Estimates, from a fitted model

For each compound: ML-estimated bulk modulus [GPa]; ML-estimated linear thermal expansion coefficient [ppm/°C]; ML-estimated thermal conductivity κ [W/(m K)]; ML-estimated Debye temperature [K]
Al₂.₀₁SiH₀.₄₃O₄.₃F₁.₇ 150, 7.5, 7.2, 805
Si₃AgBO₈ 80, 8.3, 1.9, 522
Ge₂Sb₂S₅ 31, 14.5, 1.1, 233
CeIr1.7Pt0.3B2 190, 7.1, 10, 274
MgHg3Te4 39, 4.7, 1.0, 143
Co₄EuRbAs₄ 47, 18.6, 9, 236
Cr9O11 170, 7.9, 7.5, 548
I4/m Te4O5 36, 17.0, 2.5, 229
BiSeCl 30, 20.4, 1.0, 149
MnNiS₃ 72, 14.4, 3.1, 360
NiH₄CTeO₄ 29, 20.4, 1.8, 290
Ho₀.₉₉Dy₀.₀₁Au₂ 110, 14.0, 49, 221
Ga₄La₂O₉ 140, 8.5, 4.1, 446
TbAu1.174B4.696 190, 7.1, 27, 508
InTlO₂ 90, 11.6, 2.9, 245
Pm3̄m Ce₀.₇₅Pr₀.₂₅B₅.₈₇ 170, 5.8, 44, 675
YTi12Ru4 140, 9.5, 7.8, 358
Mg₀.₄₅Fe₀.₅₅O 150, 10.9, 7.0, 600
Na3SbF8 32, 28.0, 1.9, 313
Sb₄Rh₃.₂Cu₀.₈Sm 120, 11.4, 8, 260
P6₃mc K₆Se₄Zn 22, 28.1, 1.2, 199
Au₂S₄O₁₁ 17, 22.4, 2.6, 186
Co₄LaAs₁₂ 120, 10.1, 4.2, 405
Cd3N 70, 19.1, 12, 206
GaNbTiAs 140, 10.3, 14, 379
F4̄3m InNi₄Zr 170, 11.7, 11, 354
PtTiSrO₆ 110, 8.2, 3.7, 354
TiIn2As2O10 110, 6.5, 3.1, 439
CaNiSe₆Sn₂ 39, 13.4, 1.0, 200
K₂SeI₆ 14, 41.7, 0.50, 113
SiNb 200, 9.0, 29, 528
Fe₄La₇O₁₅ 130, 11.3, 2.5, 392